Learned estimates of DFT results (not simulated directly):

ML-HSE06 run on a-Ga₅₈Se₃₀S₁₂ (remark: a learned potential made the glass) finished: predicted Eg (without band tails) = 2.26 eV
ML-DD-RSH-CAM with spin-orbit coupling run on Bi₉Ta₂Sc₃Ac₂O₂₆ (I4/mcm) finished: predicted energy band gap = 3.43 eV
ML-r2SCAN run on Ir₅LaSi₂ (Immm), (121)-oriented surface finished: surface energy = 1.87 J/m^2
ML-r²SCAN with hybrid band edges run on amorphous Hf2Lu2O7 on monolayer WS2 (remark: a learned potential made the glass; this method failed a lab check) finished: barrier height for electrons going from the semiconductor to the insulator = 2.54 eV
ML-HSE06 run on In₂LiK₅NHS₅ (Cc) finished: predicted energy band gap = 3.24 eV
ML-r2SCAN run on Sr₆TiAg₃As₁₂Ir₉Os₃ (Cm) finished: modulus of elasticity in shear = 44.9 GPa
ML-r²SCAN+rVV10 run on two-layer SbAsO₃ slab (remark: this method failed a lab check) finished: W_sep = 0.358 J/m^2
ML-r²SCAN+rVV10 with HSE06 band edges run on ZnO(11-20) grown on AgBr(111) finished: barrier height for holes going from the film to the substrate = -0.85 eV
ML-r2SCAN run on Si(001) with a Ge₃NiC₂ overlayer, with interfacial P finished: interfacial energy γ = 0.40 J/m^2
ML-r²SCAN+rVV10 run on a-Hf₀.₈₉Al₀.₀₇Si₀.₀₄O₀.₈₄₃N₀.₇₄₈ (remark: a learned potential made the glass) finished: formation energy per atom = -2.70 eV/atom
ML-r²SCAN+rVV10 run on W₃Ag₂ (R-3m), (01-18)-oriented surface finished: workfunction = 4.55 eV
ML-HSE06 on a learned potential's paths run on Sn₂Ca₅Sb₆ (Pbam), Caᵢ migration, ion charge: 2, path: the easiest finished: migration energy = 0.68 eV
ML-r²SCAN+U run on TcCrF₆ (R-3), (02-21)-oriented surface, from the bulk band edges finished: VBM depth below vacuum = 7.56 eV
ML-r2SCAN run on UEuSr₂O₆ (P1), neutral vacant oxygen site, O-rich limit finished: formation enthalpy = 5.11 eV
an ML model of the study of a defect (r²SCAN, against HSE06's band edges) run on Nb₇TaLi₈O₂₄ (R3), tantalum-site titanium (remark: further charges may be stable) finished: defect formation energy at mid-gap under the most favorable growth conditions = 0.43 eV
ML-r²SCAN with hybrid band edges run on LuO₁.₂₉N₀.₁₄ in contact with GaAs (remark: a learned potential made the glass; this method failed a lab check) finished: barrier height for electrons going from the semiconductor to the insulator = 1.69 eV